Please note that all values here are machine-learned estimates of the indicated method's results, not actual calculations or measurements. Some random noise has been added.

Modelling the Zr interstitial and the Si-on-Zn substitution side by side in zinc-blende ZnTe with ML-HSE06, one finds that the pairing energy (isolated neutral defects minus neutral pair, positive if bound) is about 1.2 eV.
With ML-HSE06, the pair binding strength (energy by which the neutral pair lies below its separate neutral constituents) for a complex of an interstitial Pd atom and one Au atom in place of a host Ge atom at nearest-neighbour separation in SiGe, ordered as zinc blende (the real alloy is random) is 1.37 eV.
The ML-r2SCAN+rVV10 functional places the relaxed separation energy per unit area for an interface holding an amount of H equivalent to 0.91 ML between Nb(110) and zircon-type HfSiO4(101) (remark: this method failed a lab check: a work of adhesion's change between two substrates) at 1.03 J/m2.
Going by ML-HSE06, the binding energy (energy released when two neutral defects form a neutral pair) for the O interstitial immediately neighbouring one P atom in place of a host Ge atom in SiGe (F-43m) should be about 0.7 eV.
Going by ML-HSE06, the pair binding energy for SnO containing one Cl atom in an interstitial position and an interstitial Au atom as nearest neighbours (remark: all defects neutral) should be 0.50 eV.
The ML-HSE06 number for the neutral binding energy (referenced to the two isolated neutral defects, positive if pairing is favoured) of the nearest-neighbour pair of the Au-on-Ti substitution and the Bi_O substitutional defect in rutile TiO2 is about 3.74 eV.
At the ML-HSE06 level, the binding energy (drop in energy from two distant neutral defects to one neutral pair) for GaP (F-43m) with the W_i defect sitting right next to Li substituting for Ga is 3.25 eV.
Result for an interface between Hf and Si(110) containing the Li interstitial (remark: an idealized interface), ML-r2SCAN level, segregation energy per dopant atom: -0.3 eV.
The ML-HSE06 data give the binding energy (neutral pair relative to its separate neutral parts, positive if bound) for a pair of adjacent defects in silicon comprising interstitial Ta and Li at a site normally held by Si as 2.74 eV.
Estimated bulk-to-interface transfer energy (dopant energy at the best interface site minus that in the semiconductor) for an interface between Hf5Si3 and Ge(111) containing a substitutional In atom (remark: an idealized interface) (ML-r2SCAN): about -0.70 eV.
Applied to Ru at an interstitial site at the interface of SiGe(110) with an overlayer of Nb3Ge (remark: an idealized interface), ML-r2SCAN gives the interface segregation energy (referenced to the dopant inside the semiconductor, negative if the best interface site attracts it) as -2.2 eV.
The segregation energy (energy change on moving the dopant from inside the semiconductor to its most stable interface site) obtained with ML-r2SCAN for the Ru_i defect at the plane of contact between NiGa (CsCl type) and SiGe(001) (remark: an idealized interface) is about -2.2 eV.
We consider a defect pair in silicon with Cd on the Si sublattice next to interstitial Cu (remark: all defects neutral), for which the ML-HSE06 pair binding energy is 1.69 eV.
The relaxed separation work (lower of the values for leaving the impurity on the film or on the substrate) that ML-r2SCAN+rVV10 assigns to HfN(110) (rock salt structure) covered first with 6.2 atoms of S per square nanometre and then with Au(111) (remark: this method has passed no lab check, and failed one on pairs that react) is about 0.7 J/m².
According to ML-HSE06, the neutral complex binding energy for the Se_O substitutional defect in the first coordination shell of interstitial Hf in rock-salt MgO equals 1.1 eV.
Result for an extra S atom between lattice sites and one Bi atom in place of a host O atom side by side in Sc2O3, ML-HSE06 level, defect-pair binding energy (all species neutral, positive for attraction): 2.56 eV.
At the ML-r2SCAN level, the relaxed work of separation (impurity left on the energetically preferred surface) for Y(0001) on Mo-ended CuAl2-type Mo2B(001) with P at a coverage of 3/4 ML between them (remark: not checked against measurements) is 2.48 J/m2.
Note that the ML-HSE06 neutral binding energy (referenced to the two isolated neutral defects, positive if pairing is favoured) for a pair of adjacent defects in zinc-blende AlAs comprising a single Ag interstitial and Sr substituting for Al is 2.6 eV.
